Estimated by a model fitted to DFT

Calculations on Pmn21 AgCd2GaS4(100) on Fm-3m CaO(100) with ML-r2SCAN+rVV10 yield an ideal work of separation of 0.71 J m⁻².
Calculations on bcc V(111) on a β-TeO<sub>3</sub>(01-12) substrate with ML-r2SCAN+rVV10 (remark: this method failed a lab check: work of separation) yield an ideal work of separation of 8.37 J m⁻².